* MgAs2O6 (P-31m, No. 162), (10-11)-oriented surface: ML-r²SCAN+rVV10 ionization potential (IP) 7.9 eV